Calculated results with some random noise added

approximate HSE06 run on alpha-quartz SiO2 (space group P3221), interstitial F next to interstitial H (remark: F_i can rearrange into a lower defect) finished: binding energy (positive if they attract) (between neutral defects) = 5.61 eV
approximate HSE06 run on hexagonal La2O3 (space group P-3m1), Ge at a La site paired with a La vacancy (remark: the host may rearrange around Ge_La–v_La(-4); Ge_La–v_La(-4) may not be converged; Ge_La–v_La can rearrange into a lower defect) finished: pair binding energy (Ge_La(-1) + v_La(-3) → Ge_La–v_La(-4)) = 0.63 eV
approximate HSE06 run on rock-salt MgO, Al substituting for Mg and F substituting for O on neighbouring sites finished: binding energy (positive if they attract) (Al_Mg(+1) + F_O(+1) → Al_Mg–F_O(+2)) = -0.65 eV
approximate HSE06 run on beta-SiC, substitutional C on the Si site directly beside substitutional C on the Si site finished: binding energy (positive if they attract) (C_Si(0) + C_Si(0) + h⁺ → C_Si–C_Si(+1)) = -0.22 eV
approximate HSE06 run on α-Al2O3, nearest-neighbour pair of C at a site normally held by O and substitutional La on the Al site (remark: C_O–La_Al(-2) has rearranged away from the named sites) finished: binding energy (positive if they attract) (C_O(-2) + La_Al(0) → C_O–La_Al(-2)) = 0.19 eV
approximate HSE06 run on wurtzite AlN, complex of an interstitial N atom and Sc on the Al sublattice at nearest-neighbour separation finished: fixed-charge binding energy for Sc_Al(0) + N_i(+2) → Sc_Al–N_i(+2) = -0.04 eV
approximate HSE06 run on wurtzite BeO (space group P63mc), F atom occupying an O site next to a vacancy on the Be site finished: neutral-state association energy = 8.26 eV
approximate HSE06 run on wurtzite ZnO, Si_Zn-Sn_Zn complex finished: binding energy in the neutral charge state = 0.04 eV
approximate HSE06 run on monoclinic ZrO2, Al on Zr's site next to Al on Zr's site finished: binding energy evaluated at the conduction band's bottom = 0.21 eV
approximate HSE06 run on monoclinic HfO2 (space group P21/c), interstitial hydrogen next to a N_i interstitial (remark: the host may rearrange around H_i–N_i(-4); H_i–N_i(-4) may not be converged; H_i–N_i can rearrange into a lower defect; N_i(-3) can rearrange into a lower defect; the host may rearrange around N_i(-3); N_i can rearrange into a lower defect) finished: energy released by the reaction H_i(-1) + N_i(-3) → H_i–N_i(-4) = -0.33 eV
approximate HSE06 run on litharge-type SnO, N on O's site next to a vacancy of O finished: binding energy of the -1 complex = 0.21 eV
approximate HSE06 run on zinc-blende ZnSe, complex of Al on the Zn site and a vacant Zn site finished: binding energy (positive if they attract) (between neutral defects) = 2.46 eV